Estimates for ideal, clean interfaces

[ML-estimated r²SCAN+rVV10] P6/mmm TaB2 (10-11) grown on R-3m KLaO2 (0001) (remark: this method failed a lab check: work of separation): work of separation = 0.4 J/m²